Crystal & Symmetry & System & Theory & Remark & Result \\
\hline
SnGaBa2P & P2_1/m & - & ML-r2SCAN+rVV10 & - & enthalpy of formation -0.90 eV atom⁻¹ \\
PdGeTe3 & R3m & - & ML-r2SCAN+U & - & shear modulus μ 15.2 GPa \\
Ta3SI7 homobilayer & - & - & ML-r2SCAN+rVV10 & this method failed a lab check & energy per unit area required to separate the layers 0.262 J m-2 \\
Mg4Ba3O12 & P4/mmm & - & ML-r2SCAN & - & shear modulus μ 59 GPa \\
Co2InGaP4 & I-4 & - & ML-r2SCANh & - & static dielectric constant 16.3 \\
Fm-3m Ir(110) on Fddd Ag2SO4(111) & - & - & ML-r2SCAN+rVV10 & this method failed a lab check & work per unit area to separate the interface into two free surfaces 1.90 J m-2 \\
Fe (110) (Im-3m) contact to Li2Te (111) (Fm-3m) & - & - & ML-r2SCAN+rVV10 with HSE06 band edges & this method failed a lab check & Schottky barrier Φn 0.81 eV \\
Ru3PdAl4 & Pmmm & - & ML-r2SCAN & - & ωp 5.35 eV \\
BiAl0.25Sc0.75O3/CaSnO3 on AgTaO3(001) & - & - & an ML model of a dielectric-dependent hybrid+SOC & this method failed a lab check & valence band discontinuity ΔEv (positive if higher in BiAl0.25Sc0.75O3) 1.71 eV \\
RhSm2Ge3 (0001) surface & P6/mmm & - & ML-RPBE & - & ΔE_H (RPBE) -0.66 eV \\
In0.1875Al0.8125P/In0.4375Al0.3125Ga0.25P on Al0.5Ga0.5As(001) & - & - & ML-HSE06+SOC & this method failed a lab check & valence band discontinuity ΔEv (positive if higher in In0.1875Al0.8125P) -0.18 eV \\
SrMgP & Pnma & - & ML-r2SCAN & - & bulk modulus B 44.3 GPa \\
melt-quenched amorphous Hf0.58P0.42Ox & - & - & ML-r2SCAN+rVV10 & a learned potential made the glass & per-atom formation energy -3.18 eV atom⁻¹ \\
Pu5YB6 (001) surface & C2/m & - & ML-RPBE & - & ΔE_C (RPBE) 2.09 eV \\
TcK2Cl6 & Fm-3m & - & ML-r2SCAN+rVV10 & - & predicted band-gap energy 1.92 eV \\
Ga2CaGe2O8 & P2_1/c & Ga_Ca & ML-r2SCAN with HSE06 band edges & further charges may be stable & (+/0) level relative to the valence band maximum 3.48 eV \\
amorphous Sb95Al5 oxide & - & - & ML-r2SCAN & a learned potential made the glass & predicted Eg including tail states 2.36 eV \\
La2Ca2O5 & Cmce & - & ML-r2SCAN & - & mean κ_lat at 300 K with no phonon–isotope scattering (r2SCAN phonon BTE) 2.21 W m⁻¹ K⁻¹ \\
Sn11CaBa4O16 & Pm & at 300 kelvin & ML-r2SCAN & - & κ_lat without phonon-isotope scattering 1.59 W m⁻¹ K⁻¹ \\
ZnAg2GeTe3S & P1 & - & ML-r2SCAN+rVV10 & - & predicted band-gap energy 0.51 eV \\
ZnHgSe2 & Pmn2_1 & - & ML-r2SCAN+rVV10 & - & CBM effective mass 0.062 m_0 \\
Fm-3m Cu(100) on I41/amd HfSiO4(110) & - & - & ML-r2SCAN+rVV10 with HSE06 band edges & this method failed a lab check & Schottky barrier Φn 2.30 eV \\
Bi2GaSc7 & C2/c & - & ML-r2SCAN+rVV10 & - & ωp 1.29 eV \\
AlCd2AgTe4 & I-42m & - & ML-r2SCAN & - & mean κ_lat at 300 K with no phonon–isotope scattering (r2SCAN phonon BTE) 2.26 W m⁻¹ K⁻¹ \\